Ga5As3S3 (Cm) | ML-evGW0 | estimated band gap: 2.26 eV